Machine-learning estimates for possibly hypothetical materials (not calculations)

ML-DFT (r2SCAN) run on (211)-oriented TiFe3C surface in Pm-3m finished: work function = 4.13 eV
ML-DFT (PBEsol) run on Sc3Pt2Mn3 in P-62m finished: room-temperature resistivity = 78 μΩ·cm
ML-r²SCAN+rVV10 run on K2AgNbSe4 in Fddd finished: heat of formation = -1.04 eV per atom
ML-DFT (r2SCAN) run on Sc6O15Si7 in R3m finished: bulk modulus = 122 GPa